Task: estimate the ML-r²SCAN+SOC result for Al3Ge3Li4Nb5O25 (space group P1, #1).
Answer: r2SCAN gap with the coupling 3.4 eV